Rough figures, taken from calculations and perturbed at random

zinc-blende GaAs (F-43m), complex of oxygen on the arsenic site and a tellurium atom occupying an arsenic site by approximate HSE06 (remark: the host may rearrange around O_As–Te_As(0); the host may rearrange around O_As(-1)) → association energy for O_As(-1) + Te_As(+1) → O_As–Te_As(0) 0.79 eV
4H-SiC (P63mc), nearest-neighbor pair of oxygen in place of one carbon atom and nitrogen substituting for carbon by approximate HSE06 → binding energy of the +1 complex 0.11 eV
zinc-blende GaP, O on P's site next to Te on P's site by approximate HSE06 (remark: the host may rearrange around O_P–Te_P(0)) → E_B (neutral) 1.76 eV
β-Si3N4, carbon on the nitrogen site paired with a vacancy on the nitrogen site by approximate HSE06 → binding energy (positive if they attract) (C_N(-1) + v_N(-2) → C_N–v_N(-3)) -0.63 eV
wurtzite AlN (P63mc), vacancy left by a missing N atom in the first coordination shell of one Ca atom in place of a host Al atom by approximate HSE06 → pair binding energy at total charge -1 0.93 eV
hexagonal La2O3, H_i-O_i pair by approximate HSE06 → neutral complex dissociation energy 2.4 eV
tetragonal SrTiO3 (I4/mcm), single Na atom replacing Sr next to a single La atom replacing Sr by approximate HSE06 (remark: sensitive to the host's soft mode; the perfect host can distort, which the reference lacks) → binding energy, neutral complex from neutral partners 3.05 eV
quartz (SiO2) (P3221), C in place of one O atom next to F replacing an O atom by approximate HSE06 (remark: C_O–F_O(0) has rearranged away from the named sites; the host may rearrange around F_O(0)) → neutral binding energy 4.56 eV
wurtzite BeO, Be monovacancy with F on the O sublattice as its nearest neighbour by approximate HSE06 → energy released by the reaction F_O(+1) + v_Be(+1) → F_O–v_Be(+2) 0.24 eV
rutile GeO2, vacancy left by a missing Ge atom as a nearest neighbour of one F atom in place of a host O atom by approximate HSE06 (remark: F_O–v_Ge can rearrange into a lower defect; v_Ge can rearrange into a lower defect) → energy released by the reaction F_O(+1) + v_Ge(-3) → F_O–v_Ge(-2) 2.36 eV
HfZrO4 (Pc), Ta on the Hf site beside a F atom occupying an O site, an ordered alloy by approximate HSE06 (remark: F_O–Ta_Hf(-6) may not be converged; some electrons of F_O–Ta_Hf(-6) may be the host's own; Ta_Hf(-5) may not be converged) → pair binding energy (F_O(-1) + Ta_Hf(-5) → F_O–Ta_Hf(-6)) 0.74 eV
zinc-blende CdTe (F-43m), Cl occupying one Te site and As at a site normally held by Te on neighbouring sites by approximate HSE06 (remark: the host may rearrange around As_Te–Cl_Te(+2); the host may rearrange around As_Te(+1)) → binding energy (positive if they attract) (As_Te(+1) + Cl_Te(+1) → As_Te–Cl_Te(+2)) 0.27 eV
zinc-blende InP, tin replacing an indium atom beside substitutional selenium on the phosphorus sublattice by approximate HSE06 → binding energy (positive if they attract) (between neutral defects) -0.4 eV
cuprite Cu2O, Zn substituting for Cu directly beside the H interstitial by approximate HSE06 → energy released by the reaction Zn_Cu(0) + H_i(0) → Zn_Cu–H_i(0) 0.98 eV
beta-Ga2O3 (C2/m), Zn on Ga's site next to Zn on Ga's site by approximate HSE06 (remark: the host may rearrange around Zn_Ga–Zn_Ga(+1)) → pair binding energy (Zn_Ga(0) + Zn_Ga(+1) → Zn_Ga–Zn_Ga(+1)) 0.92 eV
zincite (ZnO), single Al atom replacing Zn in the first coordination shell of the Ga-on-Zn substitution by approximate HSE06 → neutral-state association energy -0.69 eV
cubic BN, Si substituting for B with an empty B lattice site as its nearest neighbour by approximate HSE06 → binding energy with the Fermi level at the valence band's top 0.34 eV
α-Al2O3 (R-3c), interstitial H beside F replacing an O atom by approximate HSE06 → binding energy (attraction positive) for F_O(+1) + H_i(-1) → F_O–H_i(0) 1.02 eV
monoclinic ZrO2 (P21/c), empty O lattice site next to Al at a site normally held by Zr by approximate HSE06 → binding energy (positive if they attract) (Al_Zr(-1) + v_O(+1) → Al_Zr–v_O(0)) 0.51 eV
diamond (C), Si at a site normally held by C and a single S atom replacing C on neighbouring sites by approximate HSE06 → reaction energy gain for S_C(-1) + Si_C(0) → S_C–Si_C(-1) -0.32 eV
diamond cubic Si (Fd-3m), Al_Si-Si_i complex by approximate HSE06 (remark: Al_Si–Si_i(+1) has rearranged away from the named sites) → neutral binding energy 2.45 eV
monoclinic HfO2, S_O-V_Hf pair by approximate HSE06 (remark: S_O–v_Hf can rearrange into a lower defect; v_Hf(-4) may not be converged) → binding energy (positive if they attract) (S_O(0) + v_Hf(-4) → S_O–v_Hf(-4)) 1.71 eV
2H-MoS2 (P63/mmc), C occupying one S site adjacent to the S vacancy by approximate HSE06 → binding energy with pair and constituents neutral 1.19 eV
zircon-type HfSiO4, La on Hf's site next to Y on Hf's site by approximate HSE06 → binding energy (positive if they attract) (between neutral defects) -0.21 eV
zinc-blende ZnS, Ag on Zn's site next to a vacancy of S by approximate HSE06 → complex binding energy for total charge -1 1.58 eV
anatase TiO2, Mg_Ti-N_O complex by approximate HSE06 → binding energy (positive if they attract) (Mg_Ti(-2) + N_O(-1) → Mg_Ti–N_O(-3)) -0.49 eV
α-GaN, Al on Ga's site next to interstitial H by approximate HSE06 → binding energy at E_F = the valence band's top -0.28 eV
rhombohedral perovskite LaAlO3, Hf on Al's site next to a vacancy of Al by approximate HSE06 → pair binding energy at total charge -2 0.43 eV
bixbyite In2O3, Ga at a site normally held by In directly beside one N atom in place of a host O atom by approximate HSE06 → E_B (neutral) -0.11 eV
zinc-blende SiGe, Sb-on-Si substitution in the first coordination shell of the Ge monovacancy, an ordered alloy by approximate HSE06 (remark: Sb_Si–v_Ge(0) can rearrange into a lower defect; Sb_Si–v_Ge can rearrange into a lower defect; v_Ge(-1) can rearrange into a lower defect) → energy released by the reaction Sb_Si(+1) + v_Ge(-1) → Sb_Si–v_Ge(0) 1.59 eV